Estimated by a model fitted to DFT

hexagonal C (0001)/Ge$_2$Sb$_2$Te$_5$ (0001) interface
functional: surrogate r²SCAN+rVV10
remark: this method failed a lab check: work of separation
work of separation: 0.31 J/m²

RuB$_2$ (110)/SrPd$_2$ (110) interface
functional: surrogate r²SCAN+rVV10
work of separation: 3.35 J/m²

PdTe (0001)/LuNbO$_4$ (010) interface
functional: surrogate r²SCAN+rVV10
remark: this method failed a lab check: work of separation
work of separation: 0.4 J/m²

TaIr$_3$ (100)/fcc Co (111) interface
functional: surrogate r²SCAN+rVV10
work of separation: 5.25 J/m²